Surrogate-model predictions

At the ML-predicted HSE06 level, the Be_Si-Ni_Si complex in HfSiO4 (space group I41/amd) (remark: shallow levels aren't counted) shows a E(-3/-4) − E_VBM of 3.83 eV.

At the ML-predicted HSE06 level, the F interstitial and a single Cu interstitial on neighbouring sites in θ-Al2O3 (space group C2/m) (remark: shallow levels aren't counted) shows a E(+2/+1) − E_VBM of 1.01 eV.

According to surrogate HSE06, one Ge atom in place of a host Sc atom paired with Co at an interstitial site at nearest-neighbour distance in bixbyite Sc2O3 has an energy lowering upon pairing, Ge_Sc(-1) + Co_i(-1) → Ge_Sc–Co_i(-2) of 1.19 eV.

According to estimated HSE06, the Al_Hf-Hf_O pair in monoclinic HfO2 (space group P21/c) (remark: shallow levels aren't counted) has a (-2/-3) level measured from the valence band maximum of 5.57 eV.

At the ML-HSE06 level, a nearest-neighbor pair of a H interstitial and Re in place of one Al atom in wurtzite AlN (space group P63mc) shows a binding energy (attraction positive) for Re_Al(+2) + H_i(+1) → Re_Al–H_i(+3) of -1.05 eV.

At the estimated HSE06 level, a vacant O site beside Sc substituting for Si in α-quartz SiO2 shows a binding energy (positive if they attract) (Sc_Si(-1) + v_O(0) → Sc_Si–v_O(-1)) of 0.4 eV.

According to estimated r2SCAN, Co in interstitial configuration carrying total charge 0 in Ga2O3 (β-phase) has a migration energy of 0.07 eV.

According to ML-estimated r2SCAN, vacancy-mediated hydrogen diffusion in SiC (space group P63mc) (4H, on Si's site, paired with a vacancy of Si, charge +1) has a hopping barrier for long-range diffusion of 4.1 eV.

At the estimated HSE06 level, interstitially diffusing K with charge +1 in Cu2O (cuprite) shows a migration energy of 0.24 eV.

According to ML-HSE06, the Mg_Zn-Cr_i pair in wurtzite ZnO has an association energy for Mg_Zn(0) + Cr_i(+3) → Mg_Zn–Cr_i(+3) of -0.02 eV.

At the surrogate HSE06 level, Al on Ge's site next to Sc on Ge's site in SiGe, ordered as zinc blende (the real alloy is random) (remark: shallow levels aren't counted) shows a transition level above valence band (-1/-2) of 0.29 eV.

At the surrogate HSE06 level, In on Ga's site next to interstitial O in crystalline InGaZnO4, with Ga and Zn ordered in rows (remark: shallow levels aren't counted) shows a location of ε(0/-2) above the valence band edge of 2.57 eV.